In$_{0.125}$Ga$_{0.875}$As$_{0.4375}$P$_{0.5625}$/In$_x$Al$_{1-x}$P (x = 0.5) heterostructure, coherently strained to (001)-oriented InP / ML-HSE06 + SOC (remark: this method failed a lab check) / CBO (In$_{0.5}$Al$_{0.5}$P − In$_{0.125}$Ga$_{0.875}$As$_{0.4375}$P$_{0.5625}$): 0.2 eV
Al$_x$Ga$_{1-x}$As (x = 0.375)/GaAs$_{1-x}$P$_x$ (x = 0.0625) heterostructure, coherently strained to (001)-oriented GaAs / ML-HSE06 + SOC (remark: this method failed a lab check) / CBO (GaAs$_{0.9375}$P$_{0.0625}$ − Al$_{0.375}$Ga$_{0.625}$As): -0.3 eV
GaAs$_{1-x}$Sb$_x$ (x = 0.75)/In$_x$Al$_{1-x}$As (x = 0.625) heterostructure, coherently strained to (001)-oriented InAs / ML-HSE06 + SOC (remark: this method failed a lab check) / CBO (In$_{0.625}$Al$_{0.375}$As − GaAs$_{0.25}$Sb$_{0.75}$): -0.1 eV
In0.75Ga0.25As0.8125Sb0.1875/InAs0.125P0.875 on In0.25Al0.75Sb(001) / ML-HSE06 + SOC (remark: this method failed a lab check) / CBO (InAs$_{0.125}$P$_{0.875}$ − In$_{0.75}$Ga$_{0.25}$As$_{0.8125}$Sb$_{0.1875}$): 0.4 eV
Al$_x$Ga$_{1-x}$N (x = 0.4375)/In$_{0.125}$Al$_{0.3125}$Ga$_{0.5625}$N heterostructure, coherently strained to (0001)-oriented Al$_{0.8125}$Ga$_{0.1875}$N / ML-HSE06 + SOC (remark: this method failed a lab check) / CBO (In$_{0.125}$Al$_{0.3125}$Ga$_{0.5625}$N − Al$_{0.4375}$Ga$_{0.5625}$N): -0.6 eV
In$_{0.0625}$Al$_{0.9375}$As$_{0.875}$Sb$_{0.125}$/In$_{0.3125}$Al$_{0.6875}$As$_{0.3125}$Sb$_{0.6875}$ heterostructure, coherently strained to (001)-oriented In$_{0.625}$Al$_{0.375}$As / ML-HSE06 + SOC (remark: this method failed a lab check) / CBO (In$_{0.3125}$Al$_{0.6875}$As$_{0.3125}$Sb$_{0.6875}$ − In$_{0.0625}$Al$_{0.9375}$As$_{0.875}$Sb$_{0.125}$): 0.4 eV
Cd$_{0.9375}$Mg$_{0.0625}$S$_{0.0625}$Se$_{0.9375}$/ZnSe$_{1-x}$Te$_x$ (x = 0.25) heterostructure, coherently strained to (110)-oriented InP / ML-HSE06 + SOC (remark: this method failed a lab check) / CBO (ZnSe$_{0.75}$Te$_{0.25}$ − Cd$_{0.9375}$Mg$_{0.0625}$S$_{0.0625}$Se$_{0.9375}$): 0.6 eV
Ge$_{1-x}$Sn$_x$ (x = 0.125)/Si$_{1-x}$Ge$_x$ (x = 0.34375) heterostructure, coherently strained to (001)-oriented Si / ML-HSE06 + SOC (remark: this method failed a lab check) / CBO (Si$_{0.65625}$Ge$_{0.34375}$ − Ge$_{0.875}$Sn$_{0.125}$): -0.1 eV